Surrogate-model predictions

We ran ML-estimated r²SCAN+rVV10 on iron monostannide (0001) (P6/mmm)/thorium(111) (Fm-3m) and found that its work of separation is 2.96 J m-2.